Approximate values from a learned model for real and hypothetical materials:

1. W₂NbSc₁₂C₅O₁₀ in I4/mmm, tetragonal: ML-DFT-r2SCAN intraband plasma energy at the r2SCAN level 3.24 eV
2. Ge₀.₉₀₆₂₅Si₀.₀₉₃₇₅/ZnTe₀.₃₇₅S₀.₆₂₅, pseudomorphic on In₀.₃₇₅Al₀.₆₂₅As(001): ML-HSE06 + spin-orbit coupling (remark: this method failed a lab check) CBO (ZnS₀.₆₂₅Te₀.₃₇₅ relative to Si₀.₀₉₃₇₅Ge₀.₉₀₆₂₅) 0.38 eV
3. InFe₂Sr₆ in Immm, orthorhombic, (001) surface plane: ML-DFT-r2SCAN electron work function 2.66 eV
4. Ga₄N₃As in P4̄3m, cubic, magnesium-on-gallium substitution: ML-r²SCAN+rVV10 with HSE06 band edges (remark: further charges may be stable) acceptor level (1−/0) above Ev 0.12 eV
5. Y₆Tb₄Te₁₅ in C2/m, monoclinic: ML-DFT-r2SCAN electron band mass 0.50 m0
6. HgSi₂ in C2/c, monoclinic: ML-HSE06 with spin-orbit coupling where it matters, averaged at 300 K, over all directions direction-averaged hole mass from HSE06 0.229 m0
7. Rh(001) coating on tetragonal zirconia-type ZrO₂(001): ML-r²SCAN+rVV10 with HSE06 band edges Schottky barrier height for electrons 1.82 eV
8. Cmc21 Rb2Se3(110) on R-3m Bi2Te2Se(0001): ML-r²SCAN+rVV10 (remark: this method failed a lab check) work of separation (WoS) 0.23 J/m²
9. Pt(001) coating on Nb₂C(0001): ML-r²SCAN+rVV10 (remark: this method failed a lab check) interfacial cleavage energy 6.16 J/m²
10. TiAl(101) coating on NaF(110): ML-r²SCAN+rVV10 with HSE06 band edges Schottky barrier height for electrons 1.87 eV
11. Zn₂GeS₄ in Pnma, orthorhombic: ML-DD-RSH-CAM with spin-orbit coupling estimated band gap 3.92 eV
12. CuSe in P6₃/mmc, hexagonal: ML-DFT-HSE06 estimated band gap 0.00 eV
13. AlInSr₂O₅ in Cmc2₁, orthorhombic: ML-DFT-r2SCAN high-frequency dielectric constant ε∞ 3.56
14. Bi₃Mg₃La in R3̄, rhombohedral, cerium-on-lanthanum substitution, in the growth that favours it most: ML-r²SCAN+rVV10 with HSE06 band edges (remark: further charges may be stable) midgap formation energy 0.12 eV
15. Al₁₂RuMn in Amm2, orthorhombic, (011) surface plane: ML-DFT-r2SCAN adsorption energy E_ads of F at the r2SCAN level -2.15 eV
16. amorphous Si₂₉.₉Ca₃.₈B₁O₆₅.₂: ML-r²SCAN+rVV10 (remark: a learned potential made the glass) Young's modulus E 64 GPa
17. stack with a mixed oxide of barium (75%) and holmium (25%) between amorphous SiO₂ and amorphous HfO₂: ML-DFT-r2SCAN (remark: a learned potential made the glass; this method failed a lab check; the HfO2 is largely crystalline) threshold-voltage change (ΔVTH) -1.149 V
18. Pt(111) on V-ended VB2(0001) (aluminium diboride structure): ML-r²SCAN+rVV10 (remark: this method failed a lab check) interfacial cleavage energy 5.94 J/m²
19. Tl₈FeTe₃Au₁₂ in C2/m, monoclinic: ML-DFT-r2SCAN formation energy from the elements -0.08 eV atom⁻¹
20. Zn3In2Se6 in C2: ML-r²SCAN+rVV10 estimated band gap 1.36 eV
21. K2Ca2O3 in P21/c, (011) surface: ML-DFT-r2SCAN ionization energy 2.62 eV
22. C₇H₉FO₃ in P3̄1m, trigonal: ML-DFT-HSE06 estimated band gap 5.77 eV
23. amorphous P31Se69: ML-r²SCAN+rVV10 (remark: a learned potential made the glass) Young's modulus E 14.1 GPa
24. GaPSeS₃ in P1, triclinic: ML-DFT-r2SCAN electron band mass 0.88 m0